# Values estimated by a neural network for known or invented materials (not simulated directly)

Calculations on non-crystalline 48.2ZrO2·20.5Y2O3·31.3HfO2 with ML-r²SCAN with HSE06's shift (remark: a learned potential made the glass; this method failed a lab check) yield an estimated optical band gap Eg from the Tauc plot of 5.27 eV.

With ML-r²SCAN+rVV10, we obtain for ordered Sb2Se3.75S1.25 (P31m) a bulk modulus B0 of 26.2 GPa.

With ML-r2SCAN, we obtain for ZrAsF (10-2) (P2_1/c) an ionization potential (IP) of 5.13 eV.

Calculations on Ca2Ir3CuGe4 (P-3m1) with ML-r2SCAN yield a bulk modulus B0 of 125 GPa.

With ML-r2SCAN, we obtain for ThCd3P2Te2 (R3m) an electronic part of the relative permittivity at the r²SCAN level of 9.3.

With ML-HSE06 with spin–orbit coupling, we obtain for the junction between Ga0.25In0.75As and Hg0.3125Cd0.1875Mg0.5S0.3125Se0.6875, pseudomorphic on InAs(001) (remark: this method failed a lab check) a conduction-band offset (Hg0.3125Cd0.1875Mg0.5S0.3125Se0.6875 minus In0.75Ga0.25As) of 0.44 eV.

With ML-r2SCAN, we obtain for Li2PbTiO4 (Pmn2_1) (remark: without LO-TO splitting) a maximum zone-center phonon frequency (no LO-TO splitting) of 789 cm⁻¹.

With ML-r2SCAN, we obtain for a-SiO2/(Ca,Dy)Ox/a-HfO2 (Ca:Dy = 50:50 in the interlayer) (remark: a learned potential made the glass; this method failed a lab check; the HfO2 is largely crystalline) a ΔVth of -0.663 V.

Calculations on migration of the molybdenum interstitial in Mo3Rh (Immm) (path: the easiest) with ML-r²SCAN on a learned potential's paths yield a diffusion energy barrier of 0.39 eV.

Calculations on Ca2MoTc2O12 (C2/c) with ML-r2SCAN yield a bulk modulus B0 of 41.8 GPa.

With ML-r2SCAN, we obtain for MgPdTe2 (P4/mmm) a resistivity ρ at 300 K of 45.7 uOhm cm.

Calculations on AgBr (Pm-3m) with ML-r²SCAN+rVV10 yield a CBM effective mass of 0.195 mₑ.

With ML-r²SCAN+rVV10, we obtain for amorphous B36Si33Al31 oxynitride with 32% N (remark: a learned potential made the glass) a mass density of 2.53 g/cm3.

With ML-r2SCAN, we obtain for Sr6Ac4Zn3Ru2O20 (P1) a CBM effective mass of 10.7 mₑ.

With ML-r2SCAN, we obtain for CaZn2B2 (I-4m2) an estimated band gap of 0.00 eV.

Calculations on Mo3Ga on 6H-SiC(000-1) with ML-r²SCAN with HSE06 band edges (remark: this method failed a lab check) yield an n-type barrier height of 1.37 eV.

Calculations on Pmmn Cu3Ge(001) on Pm-3m YAg(100), fit 4 with ML-r²SCAN+rVV10 (remark: this method failed a lab check) yield a work of separation W_sep of 2.95 J m-2.

With ML-r²SCAN+rVV10 with HSE06 band edges, we obtain for Pnnm CrB4(001) on Fm-3m SnTe(100) (remark: this method failed a lab check) an n-type barrier height of 0.37 eV.

Calculations on Ti4Ni2Ir3Pd15 (P-6m2) with ML-r2SCAN yield an estimated band gap of 0.00 eV.

With ML-r²SCAN+rVV10, we obtain for 1L BiOI in contact with VN (100) a Wad (unrelaxed) of 0.39 J m-2.

Calculations on the junction between InAs and Al0.25Ga0.75As0.25Sb0.75, pseudomorphic on Zn0.125Cd0.875Se(001) with ML-HSE06 with spin–orbit coupling (remark: this method failed a lab check) yield a conduction-band offset (Al0.25Ga0.75As0.25Sb0.75 minus InAs) of 0.93 eV.

Calculations on amorphous As59Al41 oxide with an ML model of a learned potential yield a mass density of 3.26 g/cm3.

Calculations on K3NiO2 (102) (P4_12_12) (from the bulk band edges) with ML-HSE06 yield an ionization potential (IP) of 2.72 eV.

Calculations on HgRuBr6 (C2/m) with ML-r²SCAN+rVV10 yield a hole effective mass mp* of 2.50 mₑ.